{"formula": "Al(111) on top of Sr-terminated SrZrO3(101) (orthorhombic perovskite type)", "xc": "ML-r2SCAN+rVV10 with HSE06 band edges", "n-type Schottky barrier height [eV]": 0.88}
{"formula": "TiAl(101) on top of Bi2O3(010) (bismite type)", "xc": "ML-r2SCAN+rVV10 with HSE06 band edges", "n-type Schottky barrier height [eV]": 0.91}
{"formula": "TiAl(101) on top of BP(110) (zinc blende type)", "xc": "ML-r2SCAN+rVV10 with HSE06 band edges", "n-type Schottky barrier height [eV]": 1.22}
{"formula": "CoAl(110) on top of BaF2(111) (fluorite type)", "xc": "ML-r2SCAN+rVV10 with HSE06 band edges", "n-type Schottky barrier height [eV]": 3.04}
{"formula": "Os(0001) on top of BaO-terminated BaSnO3(001) (cubic perovskite type)", "xc": "ML-r2SCAN+rVV10 with HSE06 band edges", "n-type Schottky barrier height [eV]": -0.06}
{"formula": "Ir(001) on MgWO4(−111) (wolframite structure)", "xc": "ML-r2SCAN+rVV10 with HSE06 band edges", "n-type Schottky barrier height [eV]": 1.34}
{"formula": "CuAu(101) on MgTiO3(10−14) (ilmenite structure)", "xc": "ML-r2SCAN+rVV10 with HSE06 band edges", "n-type Schottky barrier height [eV]": 1.43}
{"formula": "Cu(111) on top of BeO(10−10) (wurtzite type)", "xc": "ML-r2SCAN+rVV10 with HSE06 band edges", "n-type Schottky barrier height [eV]": 5.34}